Surrogate-model predictions for known or invented materials:

Crystal, Space group, Case, Functional, Result
CoAlCrO4, Imma, -, ML-r2SCAN+U, mh 3.3 mₑ
MoRh5Pt6, Immm, (103) surface, ML-DFT-r2SCAN, work function Φ 5.03 eV
orthorhombic Ba₇P₆SnTe, Pna2₁, -, ML-r2SCAN+rVV10, electron effective mass 1.38 mₑ
NaPuSeS, R3m, -, ML-DFT-r2SCAN, r2SCAN-BTE orientationally averaged lattice thermal conductivity at 300 K in the isotopically pure limit 3.12 W/(m·K)